- Sc6PdAu5 in Cmmm, no. 65: ML-r2SCAN meta-GGA lowest Drude plasma frequency 4.70 eV
- Ti2Zn3Al3 in Pmmm, no. 47: ML-r2SCAN meta-GGA lowest Drude plasma frequency 4.38 eV
- Ba3Mg7Rh4 in C2/m, no. 12: ML-r2SCAN meta-GGA lowest Drude plasma frequency 2.41 eV
- Hf8Au in I4/mmm: ML-r2SCAN meta-GGA lowest Drude plasma frequency 2.84 eV
- La4Cu in I4/m, no. 87: ML-r2SCAN meta-GGA lowest Drude plasma frequency 2.65 eV
- CrHf7N4 in Pm, no. 6: ML-r2SCAN meta-GGA lowest Drude plasma frequency 1.45 eV
- Mg3Ga4 in R-3m, no. 166: ML-r2SCAN meta-GGA lowest Drude plasma frequency 6.45 eV
- Zr2Ir5As in Pbam, no. 55: ML-r2SCAN meta-GGA lowest Drude plasma frequency 0.90 eV
- MgGa2Si7Ir10 in P1, no. 1: ML-r2SCAN meta-GGA lowest Drude plasma frequency 1.76 eV
- TiTa2Cr in P4/mmm: ML-r2SCAN meta-GGA lowest Drude plasma frequency 4.37 eV
- CeRuAsN in P4/nmm, no. 129: ML-r2SCAN+rVV10 lowest Drude plasma frequency 1.23 eV
- CaAu2Co3O9 in R-3m, no. 166: ML-r2SCAN+U lowest Drude plasma frequency 1.16 eV
- CaLa2TeSb in P4/mmm, no. 123: ML-r2SCAN meta-GGA lowest Drude plasma frequency 2.75 eV
- YBa4Ir5 in I41/amd: ML-r2SCAN meta-GGA lowest Drude plasma frequency 1.20 eV
- Fe3Co3Cu3Ni4Pt3 in P2221, no. 17: ML-r2SCAN meta-GGA lowest Drude plasma frequency 4.69 eV
- Ru3PdO8 in Immm: ML-r2SCAN meta-GGA lowest Drude plasma frequency 1.55 eV
- CaFeRuSi2 in I-4m2, no. 119: ML-r2SCAN meta-GGA lowest Drude plasma frequency 2.78 eV
- UVOTe2 in C2/m, no. 12: ML-r2SCAN meta-GGA lowest Drude plasma frequency 0.63 eV
- Ba6IrO2 in C2/c, no. 15: ML-r2SCAN meta-GGA lowest Drude plasma frequency 1.08 eV
- Te3AuIn in C2/m: ML-r2SCAN meta-GGA lowest Drude plasma frequency 0.57 eV
- Ti2FeRhGa2 in R3m, no. 160: ML-r2SCAN meta-GGA lowest Drude plasma frequency 1.52 eV
- SrIn4Au5 in P4/mmm, no. 123: ML-r2SCAN meta-GGA lowest Drude plasma frequency 4.41 eV
- Y2Zn3In3 in Pmmm, no. 47: ML-r2SCAN meta-GGA lowest Drude plasma frequency 5.06 eV
- Y4Ru2Al5 in P2/m, no. 10: ML-r2SCAN meta-GGA lowest Drude plasma frequency 2.90 eV
- PtZnGa in P63/mmc, no. 194: ML-r2SCAN meta-GGA lowest Drude plasma frequency 6.48 eV
- Ni2IrCu in P4/mmm, no. 123: ML-r2SCAN meta-GGA lowest Drude plasma frequency 4.43 eV
- Ni2MgTe4 in P-1, no. 2: ML-r2SCAN meta-GGA lowest Drude plasma frequency 1.91 eV
- Pt2AgAu3 in Fddd: ML-r2SCAN meta-GGA lowest Drude plasma frequency 5.29 eV
- SnYMnAl in P4mm, no. 99: ML-r2SCAN meta-GGA lowest Drude plasma frequency 2.14 eV
- MgAuSn6 in P4/mmm, no. 123: ML-r2SCAN meta-GGA lowest Drude plasma frequency 6.58 eV
- PtCrNi6 in P4/mmm, no. 123: ML-r2SCAN meta-GGA lowest Drude plasma frequency 3.95 eV
- Sc3Pd4Al4 in Immm, no. 71: ML-r2SCAN meta-GGA lowest Drude plasma frequency 2.97 eV